Machine-learning estimates, not calculations

bulk 2H-WSe2 (P6_3/mmc), interstitial niobium diffusion, charge state +1 by ML-HSE → migration barrier 1.45 eV
4H-SiC (P6_3mc), vacancy-mediated bismuth diffusion on the carbon sublattice, charge state 0 by ML-estimated HSE → migration barrier 5.34 eV
garnet Y3Al5O12 (Ia-3d), interstitial carbon diffusion, charge state +4 by ML-estimated HSE → migration barrier 1.5 eV
rutile GeO2 (P4_2/mnm), interstitial vanadium diffusion, charge state +2 by ML-estimated r²SCAN → migration barrier 1.21 eV